{"formula": "interface between ScTa and a-Al2O3, interfacial oxygen 2 nm⁻²", "xc": "ML-DFT-r2SCAN", "remark": "a learned potential made the glass", "unrelaxed work of separation [J/m²]": 3.83}
{"formula": "PbY on amorphous Al2O3", "xc": "ML-DFT-r2SCAN", "remark": "a learned potential made the glass", "unrelaxed work of separation [J/m²]": 1.94}
{"formula": "interface between Mo3Ir and a-ZrO2", "xc": "ML-DFT-r2SCAN", "remark": "a learned potential made the glass", "unrelaxed work of separation [J/m²]": 3.03}
{"formula": "AgMn on amorphous SiO2", "xc": "ML-DFT-r2SCAN", "remark": "a learned potential made the glass", "unrelaxed work of separation [J/m²]": 0.15}